Th2Se5 (Pbcn), Br on Se's site by ML-HSE (remark: further charges may be stable) → (−1/0) defect level above the top of the valence band 1.3 eV
MgBeSe2 (I-42d, tetragonal), Li_{Mg} center by ML-DD-RSH-CAM (remark: further charges may be stable) → (−1/0) defect level above the top of the valence band 0.9 eV